Estimates for ideal, clean interfaces

According to estimated r2SCAN+rVV10, Pnma TlF3 (101) deposited on R-3m RbTmO2 (10-14) has a W_sep of 1.5 J/m^2.
According to estimated r2SCAN+rVV10, Pm-3m SrTl (111) deposited on Pm-3m YbPd (111) has a W_sep of 1.9 J/m^2.
At the estimated r2SCAN+rVV10 level, P63/mmc PtSn (10-10) deposited on P4/nmm BaHfN2 (001) (remark: this method failed a lab check: work of separation) shows a W_sep of 1.3 J/m^2.
At the estimated r2SCAN+rVV10 level, Fd-3m ZnAl2O4 (100) deposited on Fd-3m Si (100) shows a W_sep of 2.6 J/m^2.
At the estimated r2SCAN+rVV10 level, P6/mmm NdGa2(0001) on F-43m ScNiSb(110) (remark: this method failed a lab check: work of separation) shows a W_sep of 2.2 J/m^2.
At the estimated r2SCAN+rVV10 level, Fm-3m Ar (100) deposited on P-3m1 Hf2N2S (01-11) shows a W_sep of 0.2 J/m^2.
At the estimated r2SCAN+rVV10 level, a film of Fe (110) on V-ended V3Si (111) (A15 type) (remark: this method has passed no lab check, and failed one on pairs that react) shows a W_sep of 4.9 J/m^2.
According to estimated r2SCAN+rVV10, F-43m InAs(111)A on R-3m Cs2O(0001) has a W_sep of 0.3 J/m^2.
According to estimated r2SCAN+rVV10, P4/mbm YB4 (100) deposited on P63/mmc Sm (0001) has a W_sep of 2.7 J/m^2.
At the estimated r2SCAN+rVV10 level, P-3m1 Co2AlSi2 (0001) deposited on P6/mmm TaB2 (10-12) shows a W_sep of 3.2 J/m^2.
According to estimated r2SCAN+rVV10, I-4 Zr3Te(100) on P-43m Cu3VSe4(100) (remark: this method failed a lab check: work of separation) has a W_sep of 1.9 J/m^2.
At the estimated r2SCAN+rVV10 level, P42/mnm SnO2(100) on P63/mmc MgMoN2(10-10) shows a W_sep of 1.6 J/m^2.